At the ML-DFT (r2SCAN) level, Ge20Al19Si53Te8 glass (remark: a learned potential made the glass) shows a DC dielectric constant of 15.9.
According to ML-DFT (r2SCAN), 61SiO2-21MgO-18TiO2 glass (mol%) (remark: a learned potential made the glass) has a DC dielectric constant of 6.95.
According to ML-DFT (r2SCAN), 49B2O3-23Al2O3-19Ta2O5-9La2O3 glass (mol%) (remark: a learned potential made the glass) has a DC dielectric constant of 8.7.
At the ML-DFT (r2SCAN) level, 65.8SiO2-20.1B2O3-14.1K2O glass (mol%) (remark: a learned potential made the glass) shows a DC dielectric constant of 4.92.
According to ML-DFT (r2SCAN), Ga12Se82S6 glass (remark: a learned potential made the glass) has a DC dielectric constant of 9.7.
According to ML-DFT (r2SCAN), 63.1ZrO2-29.9SiO2-7La2O3 glass (mol%) (remark: a learned potential made the glass) has a DC dielectric constant of 17.1.
According to ML-DFT (r2SCAN), amorphous Si48Al45Sr7 oxide (remark: a learned potential made the glass) has a DC dielectric constant of 6.08.
According to ML-DFT (r2SCAN), 41.8Ta2O5-46.8HfO2-11.3ZrO2 glass (mol%) (remark: a learned potential made the glass) has a DC dielectric constant of 18.7.
At the ML-DFT (r2SCAN) level, amorphous Ga7Se75Te18 (remark: a learned potential made the glass) shows a DC dielectric constant of 14.7.
At the ML-DFT (r2SCAN) level, 80.9GeO2-12.8ZnO-5.3Al2O3-1.1Ga2O3 glass (mol%) (remark: a learned potential made the glass) shows a DC dielectric constant of 7.23.
At the ML-DFT (r2SCAN) level, 44.5Y2O3-43.8SiO2-11.7Al2O3 glass (mol%) (remark: a learned potential made the glass) shows a DC dielectric constant of 12.7.
At the ML-DFT (r2SCAN) level, amorphous Al74Zr20La6 oxide (remark: a learned potential made the glass) shows a DC dielectric constant of 12.6.
According to ML-DFT (r2SCAN), amorphous Si66Al26Cu8 oxynitride with 11% N (remark: a learned potential made the glass) has a DC dielectric constant of 5.58.
At the ML-DFT (r2SCAN) level, Hf0.44Sc0.32Zr0.24O0.92N0.613 glass (remark: a learned potential made the glass) shows a DC dielectric constant of 25.1.
At the ML-DFT (r2SCAN) level, Li0.67Al0.33O0.656N0.116 glass (remark: a learned potential made the glass) shows a DC dielectric constant of 8.3.
At the ML-DFT (r2SCAN) level, amorphous In92Sn5Al3 oxide (remark: a learned potential made the glass) shows a DC dielectric constant of 15.9.